ML-HSE gives an O vacancy defect in SnTiO4 [I41/a] (remark: further charges may be stable) a transition level above valence band (+1/0) of 3.3 eV.

ML-HSE06 with spin–orbit coupling gives an InxAl1−xAs (x = 0.8125)/In0.5625Al0.4375As0.625P0.375 heterostructure grown on InP(001) (remark: this method failed a lab check) a hole barrier from the first layer into the second of 0.3 eV.

ML-r2SCAN with HSE06 band edges gives a Li self-interstitial in Li2Zn2S3 [P42/nmc] (remark: further charges may be stable) a transition level above valence band (+1/0) of 3.5 eV.

ML-r²SCAN gives Sr3Si2TiO9 [P-3m1] a hole mass of 1.7 m_e.

ML-r2SCAN+U predicts that the (120) face of CaNbWO6 [Pc] (from the bulk band edges) has an ionization potential of 5.0 eV.

ML-rev-vdW-DF2 predicts that BeIn4Sb4Se [P321] has an estimated band gap of 0.0 eV.

ML-r2SCAN+rVV10 with HSE06 band edges predicts that a lead zirconate (001)/bismuth oxyfluoride (001) heterostructure has a valence offset (film less substrate) of 1.5 eV.

ML-r²SCAN predicts that amorphous Fe0.71Co0.17B0.12 (remark: a learned potential made the glass; the modulus is about 15% above a fully relaxed glass's) has a Young's modulus of 161 GPa.

ML-r²SCAN gives an isolated Cu impurity in fcc Au a heat of solution from its element of 0.0 eV.

ML-r2SCAN+rVV10 predicts that 2L-MoNb2 (remark: this method failed a lab check) has a work of separation of 0.41 J/m².

ML-r2SCAN+rVV10 with HSE06 band edges gives a nickel germanide (001)/sodium hydride (100) stack, coincidence cell 2 (remark: this method failed a lab check) an electron barrier of 1.9 eV.

ML-r²SCAN predicts that the In–As exchange defect in As5In2 [Ibam] (charge: 0) has an energy to exchange two nearby atoms of 1.0 eV.

ML-r²SCAN predicts that CaCuAl4 [Immm] has an estimated band gap of 0.0 eV.

ML-r²SCAN gives BaSrAlSbO6 [F-43m] (at 300 K) an isotopically pure lattice thermal conductivity of 6 W/(m K).

ML-r²SCAN gives the crystalline IrMo–amorphous zirconia interface, with 7 O/nm² at the interface (remark: a learned potential made the glass; this method failed a lab check) an effective work function of 5.1 eV.

an ML model of a learned potential predicts that amorphous Ga0.25Ge0.67As0.08 has a density of 4.9 g/cm³.

ML-r2SCAN and r2SCAN+rVV10 predicts that Cs4VS5 [C2/m] has an electronic permittivity of 3.7.

ML-r²SCAN gives the W–Sc exchange defect in ScZrW4 [F-43m] (charge: 0) an energy to exchange two nearby atoms of 2.2 eV.

ML-r²SCAN predicts that Ni and Eu on each other's sites in EuNiAs2 [Cmcm] (charge: 0) has an energy to exchange two nearby atoms of 3.6 eV.

an ML model of a dielectric-dependent hybrid with spin–orbit coupling predicts that a β-AlxIn1−xGaO3 (x = 0.75)/β-(AlxGa1−x)2O3 (x = 0.625) heterostructure grown on β-Al0.75Ga1.25O3(−201) (remark: this method failed a lab check) has a hole barrier from the first layer into the second of 0.4 eV.

ML-r2SCAN+rVV10 gives a titanium diboride (0001)/vanadium pentoxide (001) junction (remark: this method failed a lab check) a work of separation of 4.5 J/m².

ML-r2SCAN and r2SCAN+rVV10 gives Ca6TeSe5 [C2/m] a static dielectric constant of 11.

ML-r²SCAN gives Ba3FeWZrO9 [P4mm] an estimated band gap of 0.1 eV.

ML-r²SCAN predicts that an isolated Si impurity in Ag [P63/mmc] has a heat of solution from its element of 0.8 eV.